Machine-learning estimates, not calculations

[surrogate r²SCAN+rVV10] I4/mmm HfH2(101) on Pm-3m ScPd3(100): work of separation = 3.2 J/m²
[surrogate r²SCAN+rVV10] cubic BaF2(111)/trigonal CaMg2As2(0001) stack: work of separation = 1.2 J/m²
[surrogate r²SCAN+rVV10] rhombohedral La4Ti3O12(10-14)/hexagonal GaN(11-20) stack: work of separation = 1.7 J/m²
[surrogate r²SCAN+rVV10] Ce(001) on Al-ended LiAlO2(101) (γ-LiAlO2 structure) (remark: this method failed a lab check: a work of adhesion's change between two substrates): work of separation = 2.2 J/m²